Machine-learning estimates, not calculations

Calculations on fcc Th(100) deposited on α-Pt2Si(101) with surrogate r2SCAN+rVV10 yield a work of interfacial separation of 3.72 J/m2. Calculations on hexagonal Mo2GaC(10-12) deposited on fcc Th(111) with surrogate r2SCAN+rVV10 yield a work of interfacial separation of 3.45 J/m2. Calculations on fcc Pt(111) deposited on cubic ScPt(110) with surrogate r2SCAN+rVV10 yield a work of interfacial separation of 3.98 J/m2. With surrogate r2SCAN+rVV10, we obtain for cubic HoTl(110) deposited on antifluorite Na2Te(110) (remark: this method failed a lab check: work of separation) a work of interfacial separation of 0.9 J/m2.